Formula & Functional & Remark & Schottky barrier to the conduction band [eV] \\
\hline
Hf (10-11)/CuAlS₂ (101) & ML-r2SCAN+rVV10 with HSE06 band edges & this method failed a lab check & 1.25 \\
Al (111)/TlSe (110) & ML-r2SCAN+rVV10 with HSE06 band edges & this method failed a lab check & 0.19 \\
Pnma PtSi(100) on Pm-3m Ca3PN(110) & ML-r2SCAN+rVV10 with HSE06 band edges & this method failed a lab check & 1.23 \\
NiGe (001)/MnO (100) & ML-r2SCAN+rVV10 with HSE06 band edges & this method failed a lab check & 1.19 \\
P63/mmc Zr(0001) on Pnma LaScO3(100) & ML-r2SCAN+rVV10 with HSE06 band edges & this method failed a lab check & 1.30 \\
Pnma Co2Si(101) on Fm-3m PbSe(100) & ML-r2SCAN+rVV10 with HSE06 band edges & this method failed a lab check & -0.14 \\
MoP (10-10)/Cu₂O (111) & ML-r2SCAN+rVV10 with HSE06 band edges & this method failed a lab check & 0.96 \\
Fd-3m LaRh2(110) on R-3 ZnPdF6(01-12) & ML-r2SCAN+rVV10 with HSE06 band edges & this method failed a lab check & 0.59 \\
NbAs (101)/Mg₄Ta₂O₉ (0001) & ML-r2SCAN+rVV10 with HSE06 band edges & this method failed a lab check & 2.31 \\
PtSe₂ (0001)/Na₂Te (110), coincidence cell 2 & ML-r2SCAN+rVV10 with HSE06 band edges & this method failed a lab check & 1.89 \\
LaTe (100)/TiO₂ (101) (I4₁/amd) & ML-r2SCAN+rVV10 with HSE06 band edges & this method failed a lab check & 0.10 \\
β-MoTe₂ (001)/AgAlSe₂ (101) & ML-r2SCAN+rVV10 with HSE06 band edges & this method failed a lab check & 1.21 \\
Fm-3m HoS(100) on R-3 MgPdF6(11-20) & ML-r2SCAN+rVV10 with HSE06 band edges & this method failed a lab check; 4f levels left out & 0.74 \\
TiAl (110)/BaNiF₆ (10-10) & ML-r2SCAN+rVV10 with HSE06 band edges & this method failed a lab check & 0.47 \\
I4/mcm Mo2B(001) on P63mc BeO(10-10) & ML-r2SCAN+rVV10 with HSE06 band edges & this method failed a lab check & 4.80 \\
Pm-3m AuZn(111) on I-42d ZnCN2(110) & ML-r2SCAN+rVV10 with HSE06 band edges & this method failed a lab check & 2.67 \\
HfSi (001)/Gd₃BiO₃ (001) & ML-r2SCAN+rVV10 with HSE06 band edges & this method failed a lab check; 4f levels left out & 0.90 \\
DyH₂ (111)/La₂O₂S (0001) & ML-r2SCAN+rVV10 with HSE06 band edges & this method failed a lab check; 4f levels left out & 0.61 \\
PrMg (110)/Ca₃SiO (100) & ML-r2SCAN+rVV10 with HSE06 band edges & this method failed a lab check; 4f levels left out & 0.55 \\
IrO₂ (100)/LaCuO₂ (01-12) & ML-r2SCAN+rVV10 with HSE06 band edges & this method failed a lab check & 2.47 \\
P63/mmc Co(0001) on F-43m NbFeSb(110) & ML-r2SCAN+rVV10 with HSE06 band edges & this method failed a lab check & 0.45 \\
Fm-3m Pt(111) on R-3m KPrTe2(0001) & ML-r2SCAN+rVV10 with HSE06 band edges & this method failed a lab check; 4f levels left out & 1.78 \\
P-62m TaN(10-11) on R-3m Sb2Te3(0001) & ML-r2SCAN+rVV10 with HSE06 band edges & this method failed a lab check & -0.29 \\
ZrMo₂ (110)/Ca₂SiO₄ (010) & ML-r2SCAN+rVV10 with HSE06 band edges & this method failed a lab check & 1.32 \\